Rough figures, taken from calculations and perturbed at random

Compound  Case  Functional  Neutral-state association energy [eV]
wurtzite GaN  B_Ga substitution paired with a H_i interstitial  approximate HSE06  1.11